Surrogate-model predictions (not first-principles results)

1. barium strontium vanadium oxide Ba3SrV2O9 (P6_3/mmc, no. 194), (0001) surface: ML-r²SCAN ionization potential (IP) 3.3 eV
2. rubidium yttrium cadmium sulfide RbYCdS3 (Cmcm, no. 63), (130) surface: ML-r2SCAN+rVV10 ionization potential (IP) 5.1 eV
3. Ca3TeSeS (Pmmn), (010) surface: ML-r2SCAN+rVV10 ionization potential (IP) 4.6 eV
4. Cs3CaSbO5 (P-1), (11-1) surface: ML-r²SCAN ionization potential (IP) 3.0 eV
5. AcPSe (I4mm, no. 107), (100) surface: ML-r2SCAN+rVV10 ionization potential (IP) 4.2 eV
6. Sr3B2Te6 (R-3c), (0001) surface: ML-r²SCAN ionization potential (IP) 5.3 eV
7. Zn5SSe4 (R3m, no. 160), (0001) surface: ML-r²SCAN ionization potential (IP) 6.0 eV
8. Li6Be3B4O12 (P-1, no. 2), (01-1) surface: ML-r²SCAN ionization potential (IP) 5.9 eV
9. HgCuOI (Pmma, no. 51), (010) surface: ML-r2SCAN+rVV10 ionization potential (IP) 5.2 eV
10. magnesium tin oxide MgSn2O5 (Pmmn, no. 59), (001) surface: ML-r²SCAN ionization potential (IP) 7.2 eV
11. Zn2Mn2HfC2O10 (C2, no. 5), (10-1) surface: ML-r2SCAN+rVV10 ionization potential (IP) 5.6 eV
12. MgGeO3 (Pmma), (001) surface: ML-r²SCAN ionization potential (IP) 7.4 eV
13. thallium yttrium chloride Tl2YCl5 (Pnma, no. 62), (101) surface: ML-r²SCAN ionization potential (IP) 6.7 eV
14. NaFeVO4 (Pnma), (001) surface: ML-r²SCAN ionization potential (IP) 4.0 eV
15. BiAsO3 (P2_1, no. 4), (101) surface: ML-r2SCAN+rVV10 ionization potential (IP) 5.7 eV
16. barium nickel vanadate (R-3, no. 148), (0001) surface: ML-r2SCAN+U ionization potential (IP) 5.2 eV
17. Na3KGeO4 (P222_1, no. 17), (110) surface: ML-r²SCAN ionization potential (IP) 3.7 eV
18. Rb3K3TeBr4 (R32, no. 155), (10-14) surface: ML-r2SCAN+rVV10 ionization potential (IP) 3.8 eV
19. TiSO4 (P-42m, no. 111), (112) surface: ML-r2SCAN+U+rVV10 ionization potential (IP) 7.1 eV
20. lutetium(III) selenide (R-3c, no. 167), (0001) surface: ML-r²SCAN ionization potential (IP) 7.0 eV
21. Be4MgB2N2 (R-3m, no. 166), (0001) surface: ML-r²SCAN ionization potential (IP) 3.1 eV
22. potassium aluminum sulfide K3AlS3 (P2_1/c, no. 14), (11-2) surface: ML-r²SCAN ionization potential (IP) 3.8 eV
23. Al72O71N24S (Cm, no. 8), (010) surface: ML-r²SCAN ionization potential (IP) 5.4 eV
24. SrGe4O9 (C2/c), (110) surface: ML-r²SCAN ionization potential (IP) 7.1 eV
25. Zn2Sc2O5 (P63/mmc), (10-10) surface: ML-r²SCAN ionization potential (IP) 5.7 eV
26. AlLiNaCsO3 (Cc, no. 9), (211) surface: ML-GGA-PBEsol ionization potential (IP) 3.1 eV
27. Al2CS (Pm, no. 6), (001) surface: ML-r2SCAN+rVV10 ionization potential (IP) 5.6 eV
28. Mg4P2O9 (P-3c1, no. 165), (10-14) surface: ML-r²SCAN ionization potential (IP) 6.2 eV
29. CaCuF5 (C2/c), (101) surface: ML-r²SCAN ionization potential (IP) 8.4 eV
30. SnSiF6 (R-3m, no. 166), (11-20) surface: ML-r2SCAN+rVV10 ionization potential (IP) 8.8 eV
31. C42H22N8O2 (C2, no. 5), (010) surface: ML-r²SCAN ionization potential (IP) 5.2 eV
32. PbSe (Ama2), (010) surface: ML-r²SCAN ionization potential (IP) 4.7 eV